Machine-learning estimates for materials that may not exist.

Crystal & Space group & Case & Functional & Remark & Result \\
\hline
interface between crystalline ZrAlC$_2$ and a-SiO$_2$ & - & - & ML-r²SCAN & a learned potential made the glass; this method failed a lab check & effective work function 3.58 eV \\
ScBiSe3 & R3m & - & ML-HSE06+SOC & - & hole mass 0.49 m_e \\
CeNi16Si7O32 & P-43m & (100) surface & ML-r²SCAN+U & - & ionization energy 6.36 eV \\
Ag$_{3}$TbTe$_{3}$ & R$\bar{3}$ & (0001) facet & ML-r²SCAN+rVV10 & - & surface energy 0.38 J/m2 \\
Pt$_2$ZrIn & No. 225 & - & ML-r²SCAN & - & phonon-limited resistivity at 300 K 61 μΩ cm \\
amorphous Si48Na37B15 oxide & - & - & ML-r²SCAN with HSE06's shift & a learned potential made the glass; this method failed a lab check & estimated Tauc gap 5.95 eV \\
Pt(111) on Al-ended AlB2(10−14) (aluminium diboride structure) & - & - & ML-r²SCAN+rVV10 & this method failed a lab check & work of separation 4.10 J/m² \\
BaSc$_2$Se(BSe$_3$)$_2$ & No. 155 & - & ML-r²SCAN & - & energy of formation -1.27 eV/atom \\
crystalline HfC on amorphous SiO2 & - & - & ML-r²SCAN & a learned potential made the glass & unrelaxed work of separation 1.02 J/m² \\
Mo$_8$O$_{15}$ & No. 5 & - & ML-r²SCAN & - & estimated band gap 0.04 eV \\
KLaP$_4$O$_{12}$ & No. 4 & - & ML-HSE06, on the structure from r²SCAN & - & electronic permittivity in HSE06 2.48 \\
Ba(110) bonded to Sc$_2$O$_3$(110) (bixbyite type) & - & - & ML-r²SCAN+rVV10 with HSE06 band edges & - & electron barrier 1.02 eV \\
As(01$\bar{1}$2) contact to 1L-MoSi$_2$N$_4$ & - & - & ML-r²SCAN+rVV10 & - & unrelaxed work of separation 0.32 J/m² \\
Ba5Y5Zn6Cu4Ge5 & I4mm & - & ML-r²SCAN & - & estimated band gap 0.00 eV \\
BaThB$_{2}$O$_{6}$ & Pmc2$_{1}$ & - & ML-HSE06 & without LO-TO splitting & top optical phonon 1362 cm-1 \\
NaTaO$_3$–KNb$_{0.5}$Ta$_{0.5}$O$_3$ heterointerface, (001) orientation, at the in-plane lattice constant of SrTiO$_3$ & - & - & an ML model of a dielectric-dependent hybrid+SOC & this method failed a lab check & electron barrier from the first layer into the second -0.87 eV \\